Estimates for ideal, clean interfaces

* BaZrO₃(110) [Pm3̄m] on RuIn₃(101) [P4₂/mnm]: ML-estimated r2SCAN+rVV10 work of separation 0.89 J m-2
* NiAl(110) [Pm3̄m] on ZnV₂O₆(201) [C2/m]: ML-estimated r2SCAN+rVV10 (remark: this method failed a lab check: work of separation) work of separation 1.44 J m-2
* SmSF(001) [P4/nmm] on Si(111) [Fd3̄m]: ML-estimated r2SCAN+rVV10 work of separation 1.28 J m-2
* LaTe(100) [Fm3̄m] on HfRu(100) [Pm3̄m]: ML-estimated r2SCAN+rVV10 work of separation 2.88 J m-2
* Pt(001)/δ-MoN-type MoN(101̄1) interface: ML-estimated r2SCAN+rVV10 (remark: this method has passed no lab check, and failed one on pairs that react) work of separation 3.66 J m-2
* Cu₁₅Si₄(100) [I4̄3d] on TaN(100) [Fm3̄m]: ML-estimated r2SCAN+rVV10 work of separation 2.13 J m-2
* Fm-3m HgPo(100) on P63/mmc Ta2AlC(0001): ML-estimated r2SCAN+rVV10 work of separation 3.06 J m-2
* Sr(001)/MnP-type PdSi(011) interface: ML-estimated r2SCAN+rVV10 (remark: this method has passed no lab check, and failed one on pairs that react) work of separation 2.12 J m-2
* ScAl₃(111) [Pm3̄m] on DyCl₃(021) [Cmcm]: ML-estimated r2SCAN+rVV10 (remark: this method failed a lab check: work of separation) work of separation 0.58 J m-2
* ZrB₂(101̄1) [P6/mmm] on Ta₂N(0001) [P3̄1m]: ML-estimated r2SCAN+rVV10 work of separation 4.78 J m-2
* CaNb₂O₄(100) [Pbcm] on SrSnO₃(010) [Pnma]: ML-estimated r2SCAN+rVV10 work of separation 2.14 J m-2
* CaP(101̄0) [P6̄2m] on NaCl(100) [Fm3̄m]: ML-estimated r2SCAN+rVV10 work of separation 0.56 J m-2
* Ru₇B₃(101̄0) [P6₃mc] on W₂C(010) [Pbcn]: ML-estimated r2SCAN+rVV10 work of separation 5.21 J m-2
* LuMg(100) [Pm3̄m] on CaGe₂O₅(010) [P1̄]: ML-estimated r2SCAN+rVV10 (remark: this method failed a lab check: work of separation) work of separation 2.18 J m-2
* CaMoO₄(101) [I4₁/a] on SrCaGe(001) [Pnma]: ML-estimated r2SCAN+rVV10 work of separation 0.88 J m-2
* NbN(101̄2) [P6̄m2] on ScPtSb(110) [F4̄3m]: ML-estimated r2SCAN+rVV10 (remark: this method failed a lab check: work of separation) work of separation 2.69 J m-2
* RuO₂(110) [P4₂/mnm] on RbHoSe₂(101̄4) [R3̄m]: ML-estimated r2SCAN+rVV10 (remark: this method failed a lab check: work of separation) work of separation 1.03 J m-2
* LaH₂(110) [Fm3̄m] on Rb₂SnCl₆(110) [Fm3̄m]: ML-estimated r2SCAN+rVV10 (remark: this method failed a lab check: work of separation) work of separation 1.61 J m-2
* BaPd(010) [Cmcm] on Fe₄N(110) [Pm3̄m]: ML-estimated r2SCAN+rVV10 work of separation 1.68 J m-2
* Nb₃B₂(110) [P4/mbm] on BaAu₂O₄(112) [I4₁/a]: ML-estimated r2SCAN+rVV10 (remark: this method failed a lab check: work of separation) work of separation 6.26 J m-2
* Cs₂ZrCl₆(111) [Fm3̄m] on ZnAl₂S₄(111) [Fd3̄m]: ML-estimated r2SCAN+rVV10 work of separation 0.6 J m-2
* PrCd(111) [Pm3̄m] on YbPd(111) [Pm3̄m]: ML-estimated r2SCAN+rVV10 work of separation 2.56 J m-2
* Ag(001)/rhombohedral trifluoride-type AlF₃(011̄2) interface: ML-estimated r2SCAN+rVV10 (remark: this method failed a lab check: a work of adhesion's change between two substrates) work of separation 0.33 J m-2
* Tc(0001) [P6₃/mmc] on Zr₉S₂(001) [I4₁/amd]: ML-estimated r2SCAN+rVV10 work of separation 4.16 J m-2